{"compound": "Ag2La2TiS6", "space_group": "P-31m", "method": "ML-r²SCAN", "predicted derivative of the smallest direct gap with respect to ln V [eV]": 1.85}
{"compound": "cesium copper oxide (CsCuO2)", "space_group": "Cmcm", "method": "ML-r²SCAN", "IR intensity of the most intense mode [km/mol]": 985}
{"compound": "niobium indium antimonide (Nb8InSb)", "space_group": "I4/mmm", "method": "ML-r²SCAN", "ρ0λ along the best axis [×10⁻¹⁶ Ω m²]": 13.0}
{"compound": "barium vanadium oxide (Ba5V3O13)", "space_group": "P6_3/m", "method": "ML-r2SCAN+U", "separation of the two highest valence bands in the VBM spin channel [eV]": 0.000}
{"compound": "lanthanum scandium sulfide (LaSc3S6)", "space_group": "P2_1/m", "method": "ML-r²SCAN", "average energy of the polar longitudinal-optic modes [meV]": 41.7}
{"compound": "Y3CuSiS7", "space_group": "P63", "method": "ML-r²SCAN", "predicted change in band gap per unit volumetric strain [eV]": 1.97}
{"compound": "AuGa2Ir2La3Mg", "space_group": "Amm2", "method": "ML-r²SCAN", "inverse volume compressibility [GPa]": 88}
{"compound": "Ca6Pt13Zn4 intermetallic", "space_group": "R3", "method": "ML-r²SCAN", "R(633 nm) [%]": 56.6}
{"compound": "Mn5Tc intermetallic", "space_group": "P-62m", "method": "ML-r²SCAN", "C44 [GPa]": 58.5}
{"compound": "CsO5PV (112)", "space_group": "Pnma", "method": "ML-r2SCAN+U", "ESS − EV (filled surface states) [eV]": 0.68}
{"compound": "Al4Mo5O17", "space_group": "P-1", "method": "ML-r²SCAN", "C11 [GPa]": 416}
{"compound": "Ge2TeZr5", "space_group": "I4/mcm", "method": "ML-r²SCAN", "√⟨v_F²⟩ [×10⁵ m/s]": 2.77}
{"compound": "Al3Cr5O23PW3", "space_group": "Cm", "method": "ML-r²SCAN", "predicted band gap with SOC [eV]": 0.61}
{"compound": "BiSbO4", "space_group": "Pbcn", "system": "interstitial O", "method": "ML-HSE06", "remark": "further charges may be stable", "E_CBM - E(+1/0) [eV]": 2.47}
{"compound": "Al6Ca6Co3LaSr3", "space_group": "R3m", "method": "ML-r²SCAN", "R(633 nm) [%]": 56.3}
{"compound": "InGaAs (43.75% In)/AlPSb (50% Sb) heterojunction, strained to GaAs (110)", "method": "ML-HSE06+SOC", "predicted band gap of In0.4375Ga0.5625As [eV]": 0.81}
{"compound": "calcium titanium molybdenum oxide (CaTiMoO6)", "space_group": "P-31c", "method": "ML-r²SCAN", "refractive index anisotropy (Δn)": 0.482}
{"compound": "BiCl24K6Rb6Y3", "space_group": "P2_1/c", "method": "ML-r2SCAN+rVV10 shifted to the HSE06 gap", "refractive index at 589 nm": 1.68}
{"compound": "Al2MnNi2Pt2Zr", "space_group": "P-4m2", "method": "ML-r²SCAN", "ρλ along the worst axis [×10⁻¹⁶ Ω m²]": 19.3}
{"compound": "Cr(110)/Zr-terminated ZrB2(0001) stack", "method": "ML-r2SCAN+rVV10", "remark": "this method failed a lab check", "work of adhesion (limited to the metal's work of cohesion) [J m⁻²]": 4.31}
{"compound": "sodium manganese gallium oxide (Na32Mn7GaO32)", "space_group": "P1", "method": "ML-HSE06, on the structure from r2SCAN+U, of the electrons alone, at long wavelengths", "refractive index": 1.71}
{"compound": "Ti15N16", "space_group": "Im-3m", "method": "ML-r²SCAN", "Young's modulus (Y) [GPa]": 490}
{"compound": "Co2H20K7Na2Tc", "space_group": "P-3m1", "method": "ML-r2SCAN+SOC", "spin-orbit-induced spin splitting in the conduction band [meV]": 0.0}
{"compound": "BaAgSc2Ga intermetallic", "space_group": "I-4m2", "method": "ML-r²SCAN", "mass density [g/cc]": 5.08}